Task: estimate the ML-HSE06 hybrid DFT result for the (40-1) surface of Ta2WMo2O14 (space group C2/m) (from the bulk band edges).
Answer: VBM depth below vacuum 9.49 eV

Task: estimate the ML-r2SCAN+U result for the (331) surface of ScAlF6 (space group Fm-3m) (from the bulk band edges).
Answer: VBM depth below vacuum 11.31 eV

Task: estimate the ML-HSE06 hybrid DFT result for the (10-1) surface of MgBe4Ga2Si2N8 (space group P2/c) (from the bulk band edges).
Answer: VBM depth below vacuum 5.87 eV

Task: estimate the ML-r2SCAN+U result for the Lu(IO<sub>3</sub>)<sub>3</sub> (10-2) surface (space group P2<sub>1</sub>/c) (from the bulk band edges).
Answer: VBM depth below vacuum 7.31 eV

Q: What does ML-r2SCAN meta-GGA give for the Sr<sub>3</sub>In<sub>2</sub>As<sub>4</sub> (010) surface (space group C2/c) (from the bulk band edges)?
A: The VBM depth below vacuum is 3.55 eV.

Q: What does ML-r2SCAN+U give for the (001) surface of V₄Sc₂NaGe₄O₁₈ (space group #2) (from the bulk band edges)?
A: The VBM depth below vacuum is 4.36 eV.

Q: What does ML-r2SCAN+rVV10 give for the Pb<sub>2</sub>HgPoO<sub>6</sub> (010) surface (space group P-1) (from the bulk band edges)?
A: The VBM depth below vacuum is 5.52 eV.

Q: What does ML-r2SCAN meta-GGA give for the CoSnS (100) surface (space group P2<sub>1</sub>/c) (from the bulk band edges)?
A: The VBM depth below vacuum is 4.81 eV.